crystal, space group, theory, result
rhombohedral FeCuO3, "R-3, no. 148", "ML-r2SCAN+rVV10, quasi-harmonic to first order", mean linear thermal expansion coefficient at 300 K from r2SCAN 7.5 ppm/K
triclinic Fe2In2V6Mg3O24, "P1, no. 1", ML-HSE06, estimated electronic band gap 3.76 eV